# Properties predicted by machine learning for real and hypothetical materials

crystal & functional & remark & Schottky barrier to the conduction band [eV] \\
\hline
BiOBr monolayer/NbC(100) interface & ML-r2SCAN+rVV10 with HSE06 band edges & this method failed a lab check & -0.55 \\
monolayer Sb2Te3 on RuAl(110) & ML-r2SCAN+rVV10 with HSE06 band edges & this method failed a lab check & -0.14 \\
SnS monolayer/Ni(111) interface & ML-r2SCAN+rVV10 with HSE06 band edges & this method failed a lab check & 0.77 \\
monolayer SnS2 on Ru(0001) & ML-r2SCAN+rVV10 with HSE06 band edges & this method failed a lab check & 0.81 \\
monolayer MoSe2 on NiSi2(111) & ML-r2SCAN+rVV10 with HSE06 band edges & this method failed a lab check & 0.70 \\
PtSe$_{2}$ monolayer/TiN(100) interface & ML-r2SCAN+rVV10 with HSE06 band edges & this method failed a lab check & 0.49 \\
monolayer WSe2 on Hf(0001) & ML-r2SCAN+rVV10 with HSE06 band edges & this method failed a lab check & 0.71 \\
Bi$_{2}$Te$_{3}$ monolayer/Tl(10-10) interface & ML-r2SCAN+rVV10 with HSE06 band edges & this method failed a lab check & -0.81 \\
monolayer MoS2 on Ti(10-11) & ML-r2SCAN+rVV10 with HSE06 band edges & this method failed a lab check & 1.01 \\
WSSe monolayer (S side down)/Cu$_{3}$Au(111) interface & ML-r2SCAN+rVV10 with HSE06 band edges & this method failed a lab check & 0.47 \\
BiOCl monolayer/VSe$_{2}$ interface & ML-r2SCAN+rVV10 with HSE06 band edges & this method failed a lab check & 0.55 \\
GaTe monolayer/Ag(100) interface & ML-r2SCAN+rVV10 with HSE06 band edges & this method failed a lab check & 0.45 \\
h-BN monolayer/Sb(01-12) interface & ML-r2SCAN+rVV10 with HSE06 band edges & this method failed a lab check & 3.00 \\
monolayer PdSe2 on ZrSiTe & ML-r2SCAN+rVV10 with HSE06 band edges & this method failed a lab check & 1.24 \\
ZrSe$_{2}$ monolayer/HfN(100) interface & ML-r2SCAN+rVV10 with HSE06 band edges & this method failed a lab check & 0.21 \\
α-In$_{2}$Se$_{3}$ monolayer (octahedral In down)/In(101) interface & ML-r2SCAN+rVV10 with HSE06 band edges & this method failed a lab check & -0.55 \\
ZrS$_{3}$ monolayer/NbSe$_{2}$ interface & ML-r2SCAN+rVV10 with HSE06 band edges & this method failed a lab check & 1.06 \\
monolayer MoTe2 on AuIn2(111) & ML-r2SCAN+rVV10 with HSE06 band edges & this method failed a lab check & 0.53 \\
PdSe$_{2}$ monolayer/Cu(111) interface & ML-r2SCAN+rVV10 with HSE06 band edges & this method failed a lab check & 0.91 \\
ZrSe$_{2}$ monolayer/V(110) interface & ML-r2SCAN+rVV10 with HSE06 band edges & this method failed a lab check & 0.38 \\
BiOBr monolayer/Ta$_{2}$Se interface & ML-r2SCAN+rVV10 with HSE06 band edges & this method failed a lab check & -0.41 \\
WSe$_{2}$ monolayer/PtTe interface & ML-r2SCAN+rVV10 with HSE06 band edges & this method failed a lab check & 1.25 \\
ZrNCl monolayer/RhTe$_{2}$ interface & ML-r2SCAN+rVV10 with HSE06 band edges & this method failed a lab check & 0.50 \\
SnS$_{2}$ monolayer/NbC(100) interface & ML-r2SCAN+rVV10 with HSE06 band edges & this method failed a lab check & 0.14 \\